Estimated by a model fitted to DFT

[ML-r2SCAN+rVV10] hexagonal VP(10-10)/orthorhombic CuTe(001) interface: work of separation W_sep = 0.46 J/m²
[ML-r2SCAN+rVV10] tetragonal MoSi2(001)/cubic Laves phase ScNi2(111) interface: work of separation W_sep = 4.37 J/m²
[ML-r2SCAN+rVV10] R-3m GeSb2Te4(0001) on P-62m CaAgAs(0001): work of separation W_sep = 0.58 J/m²
[ML-r2SCAN+rVV10] cubic ScSb(100)/hexagonal Hf3Al3C5(0001) interface: work of separation W_sep = 1.84 J/m²
[ML-r2SCAN+rVV10] cubic YZn(100)/cubic Ni3Ge(100) interface: work of separation W_sep = 4.48 J/m²
[ML-r2SCAN+rVV10] Pnnm InS(010) on R-3m RbDyS2(0001): work of separation W_sep = 0.35 J/m²
[ML-r2SCAN+rVV10] cubic ScPd3(100)/tetragonal Ga2AsP(100) [zincblende (110)] interface (remark: this method failed a lab check: work of separation): work of separation W_sep = 2.19 J/m²
[ML-r2SCAN+rVV10] rhombohedral AlF3(01-12)/rhombohedral Ga2O3(10-11) interface: work of separation W_sep = 1.04 J/m²
[ML-r2SCAN+rVV10] tetragonal NbTe4(100)/monoclinic Ba3P14(010) interface (remark: this method failed a lab check: work of separation): work of separation W_sep = 0.3 J/m²
[ML-r2SCAN+rVV10] rock-salt HgPo(110)/orthorhombic GeS(100) interface (remark: this method failed a lab check: work of separation): work of separation W_sep = 0.45 J/m²
[ML-r2SCAN+rVV10] cubic NbO(100)/cubic V3Sn(100) interface: work of separation W_sep = 4.29 J/m²
[ML-r2SCAN+rVV10] α-Ti3SiC2(10-12)/cubic PdCu3(110) interface: work of separation W_sep = 3.12 J/m²